Estimated by a model fitted to DFT

Crystal, Method, Remark, W_sep [J m-2]
I4/mmm In(101) on Fdd2 Sr3As4(010), ML-r2SCAN+rVV10, this method failed a lab check: work of separation, 0.75
Fd-3m HfMo2(110) on P-43m Cu3NbS4(110), ML-r2SCAN+rVV10, this method failed a lab check: work of separation, 3.03
ZrIr₃(110) deposited on BeO(101̄0), ML-r2SCAN+rVV10, this method failed a lab check: work of separation, 1.18
Co2Si-type Ni₂Si(101)–RuAl(110) interface, ML-r2SCAN+rVV10, "this method has passed no lab check, and failed one on pairs that react", 4.16
I4/mmm Ca4Bi2O(001) on R-3m NaTlO2(10-14), ML-r2SCAN+rVV10, -, 1.07
SrGeTeO₆(112̄0) deposited on SrCuAs(101̄2), ML-r2SCAN+rVV10, -, 1.93
R-3m Sb(0001) on P63/mmc WB2(0001), ML-r2SCAN+rVV10, -, 2.29
IrO₂(100) deposited on cubic C(110), ML-r2SCAN+rVV10, this method failed a lab check: work of separation, 3.99
SmRh(111) deposited on cubic SrZrO₃(110), ML-r2SCAN+rVV10, this method failed a lab check: work of separation, 1.78
AuZn(110) deposited on Ti(0001), ML-r2SCAN+rVV10, -, 3.86
KCl(100) deposited on LaCuOS(001), ML-r2SCAN+rVV10, -, 0.49
TmAu(110) deposited on CuBSe₂(101), ML-r2SCAN+rVV10, this method failed a lab check: work of separation, 1.88
PdHg(101) deposited on KPrO₂(0001), ML-r2SCAN+rVV10, this method failed a lab check: work of separation, 0.5
P42/mnm MoO2(101) on R-3m HgIn(01-12), ML-r2SCAN+rVV10, -, 1.08
LaBi(100) deposited on Mo₃Si(100), ML-r2SCAN+rVV10, -, 2.47
Pd(110) deposited on Ga(001), ML-r2SCAN+rVV10, -, 4.06
Nb-terminated 211 MAX-type Nb₂AlC(0001)–CuAu(101) interface, ML-r2SCAN+rVV10, "this method has passed no lab check, and failed one on pairs that react", 4.01
Ta₄N₅(100) deposited on BaPd(010), ML-r2SCAN+rVV10, -, 1.7
P4/mmm TiAlN2(110) [rock salt (100)] on Fm-3m Co2FeAl(111), ML-r2SCAN+rVV10, -, 2.66
Si(100) deposited on CoF₂(100), ML-r2SCAN+rVV10, -, 1.71
V(111) deposited on YPt₂(111), ML-r2SCAN+rVV10, -, 4.39
Sr(111) on PdSi(111) (MnP structure), ML-r2SCAN+rVV10, "this method has passed no lab check, and failed one on pairs that react", 2.08
hexagonal La(0001) deposited on TaN(101̄1) [P6̄m2], ML-r2SCAN+rVV10, -, 2.88
Pt₃Si(111̄) deposited on tetragonal HfO₂(101), ML-r2SCAN+rVV10, this method failed a lab check: work of separation, 1.15